Predictions of a model fitted to DFT for real and hypothetical materials (not calculations)

[an ML model of the study of adsorption in HSE06+D4 (starting from r2SCAN's structures)] Sc5Ga3Al [P63/mcm], (10-10) surface: adsorption energy of Cl by HSE06+D4 = -3.2 eV
[ML-DFT (r2SCAN)] glassy Si0.41Al0.4Sc0.19O1.705 (remark: a learned potential made the glass): estimated gap with tail states = 4.3 eV